Estimated by a model fitted to DFT

BaMg$_{2}$Sb$_{2}$(0001) [P$\bar{3}$m1] covered by CaO$_{2}$H$_{2}$(0001) [P$\bar{3}$m1]
functional: ML-predicted r2SCAN+rVV10
work of separation: 0.57 J/m²

WSe$_{2}$(0001) [P6$_{3}$/mmc] covered by Y$_{4}$C$_{5}$(010) [Pbam]
functional: ML-predicted r2SCAN+rVV10
remark: this method failed a lab check: work of separation
work of separation: 0.87 J/m²